Within ML-DFT-r2SCAN, the (111) surface of SrTaO3 (Pm-3m) is found to have an E$_{vac}$ − E$_F$ of 3.16 eV.

Within ML-DFT-HSE06, the (110) surface of bismuth iron telluride (BiFeTe$_3$) (Pnma) (from the bulk band edges) is found to have an ionisation energy of 5.08 eV.